Estimates for ideal, clean interfaces

[surrogate r²SCAN+rVV10] Ni3Si (100) grown on Nb (110): work of separation = 5.1 J m-2
[surrogate r²SCAN+rVV10] P63/mmc Ho(0001) on P63/mmc Os(0001): work of separation = 4.3 J m-2
[surrogate r²SCAN+rVV10] Pna21 CdP2(100) on F-43m ZnS(110): work of separation = 0.9 J m-2
[surrogate r²SCAN+rVV10] R3m NiS(11-20) on Pm-3m ScPt(110): work of separation = 2.1 J m-2
[surrogate r²SCAN+rVV10] YSi (111) grown on TaC (100): work of separation = 1.6 J m-2
[surrogate r²SCAN+rVV10] Fm-3m Au(100) on P42/mnm CoF2(110) (remark: this method failed a lab check: work of separation): work of separation = 0.7 J m-2
[surrogate r²SCAN+rVV10] Zn (0001)/antifluorite-structured Na2O (110) (remark: this method failed a lab check: a work of adhesion's change between two substrates): work of separation = 1.1 J m-2
[surrogate r²SCAN+rVV10] Fm-3m Ir(110) on I41/amd ScVO4(110) (remark: this method failed a lab check: work of separation): work of separation = 1.4 J m-2
[surrogate r²SCAN+rVV10] ZrB12 (100) grown on CoPt (001): work of separation = 5 J m-2
[surrogate r²SCAN+rVV10] P6/mmm TaB2(0001) on P63/mmc LiO(10-12) (remark: this method failed a lab check: work of separation): work of separation = 7.3 J m-2
[surrogate r²SCAN+rVV10] CoPt (001) grown on Sr2NI (10-14) (remark: this method failed a lab check: work of separation): work of separation = 1.2 J m-2
[surrogate r²SCAN+rVV10] Bi (0001) grown on Sb2Se3 (100) (remark: this method failed a lab check: work of separation): work of separation = 0.3 J m-2
[surrogate r²SCAN+rVV10] NiSi2 (110) grown on CdTe (110) (remark: this method failed a lab check: work of separation): work of separation = 0.6 J m-2
[surrogate r²SCAN+rVV10] RuO2 (110) grown on TiSe2 (0001): work of separation = 0.4 J m-2
[surrogate r²SCAN+rVV10] CuAl (001) grown on AgAlS2 (101) (remark: this method failed a lab check: work of separation): work of separation = 1.4 J m-2
[surrogate r²SCAN+rVV10] ThRh3 (100) grown on ZrTe3 (001): work of separation = 2.5 J m-2
[surrogate r²SCAN+rVV10] Pm-3n Nb3Sn(100) on P63/mmc MnAs(10-10): work of separation = 2.6 J m-2
[surrogate r²SCAN+rVV10] Fm-3m PbSe(111) on R-3m Al4C3(0001): work of separation = 0.4 J m-2
[surrogate r²SCAN+rVV10] MgB2 (10-11) grown on CrN (100) (remark: this method failed a lab check: work of separation): work of separation = 1.9 J m-2
[surrogate r²SCAN+rVV10] BaCu2Se2 (001) grown on MnS (100): work of separation = 0.8 J m-2
[surrogate r²SCAN+rVV10] LaZn5 (11-21) grown on Pt5Se4 (001): work of separation = 2 J m-2
[surrogate r²SCAN+rVV10] HoRh (110) grown on LaInO3 (100) (remark: this method failed a lab check: work of separation): work of separation = 2.4 J m-2
[surrogate r²SCAN+rVV10] Y(0001) on Ti-ended Ti2AlC(0001) (211 MAX structure) (remark: this method has passed no lab check, and failed one on pairs that react): work of separation = 3.1 J m-2
[surrogate r²SCAN+rVV10] Nb3B2 (111) grown on AlO2H (100) (remark: this method failed a lab check: work of separation): work of separation = 1.4 J m-2
[surrogate r²SCAN+rVV10] P63/mmc Ti2GaC(0001) on I-42d ZnGeP2(101) (remark: this method failed a lab check: work of separation): work of separation = 3.3 J m-2
[surrogate r²SCAN+rVV10] cubic ZnS (100) grown on CaMoO4 (001): work of separation = 0.8 J m-2
[surrogate r²SCAN+rVV10] Ni (100) grown on Sr2Ru3O10 (10-1): work of separation = 3.1 J m-2
[surrogate r²SCAN+rVV10] Co2Si (100) grown on Mn2Au (001): work of separation = 4.3 J m-2
[surrogate r²SCAN+rVV10] Al3Sc(111) on Si-ended Mo3Si(110) (A15 structure) (remark: this method has passed no lab check, and failed one on pairs that react): work of separation = 2.7 J m-2
[surrogate r²SCAN+rVV10] Ti2Se (010) grown on Mo (110): work of separation = 3.9 J m-2
[surrogate r²SCAN+rVV10] cubic CdSe (111)A grown on AlSb (111)B: work of separation = 1.4 J m-2
[surrogate r²SCAN+rVV10] NiSi (011) grown on TiS3 (001) (remark: this method failed a lab check: work of separation): work of separation = 1 J m-2